{"compound": "BiFSe2Sr", "space_group": "P4/nmm", "method": "ML-r2SCAN+SOC", "spin-orbit-induced spin splitting in the conduction band [meV]": 0}
{"compound": "Cd5Ir2Mg11Sn3Sr", "space_group": "Cmcm", "method": "ML-r²SCAN", "imaginary part of the dielectric constant due to interband transitions at 1.5 eV": 31}
{"compound": "BaSe2Sn2Te", "space_group": "P-3m1", "method": "ML-r2SCAN+rVV10", "universal anisotropy factor A_U": 1.7}
{"compound": "Pm-3m SrHg(100) on Pm-3m Ca3SnO(110)", "method": "ML-r2SCAN+rVV10 with HSE06 band edges", "remark": "this method failed a lab check", "Φ_Bp [eV]": -0.3}
{"compound": "Au2Rh9Zr", "space_group": "P4/mmm", "method": "ML-r²SCAN", "min. plasma freq. [eV]": 4.2}
{"compound": "Au11BaGa", "space_group": "C2/m", "method": "ML-r²SCAN", "ρλ product along the least favorable axis [×10⁻¹⁶ Ω m²]": 24}
{"compound": "La2Ni8Sb", "space_group": "Amm2", "method": "ML-r²SCAN", "min. plasma freq. [eV]": 2.0}
{"compound": "Na2NiW2O8", "space_group": "P-1", "method": "ML-r2SCAN+U", "logarithmic volume derivative of the magnetic moment": 0.0}
{"compound": "Cu2PdRhSn2Zn", "space_group": "Pm", "method": "ML-r²SCAN", "imaginary part of the dielectric constant due to interband transitions at 1.5 eV": 18}
{"compound": "ScMgCs", "space_group": "Cmcm", "method": "ML-r²SCAN", "Fermi-level density of states [per eV per atom]": 0.8}
{"compound": "Al2Ga2La3", "space_group": "Immm", "method": "ML-r²SCAN", "average volume per atom [A^3/atom]": 27}
{"compound": "Rb2YMoO4(PO4)", "space_group": "Ibca", "method": "ML-r2SCAN shifted to the HSE06 gap", "ν_d": 41}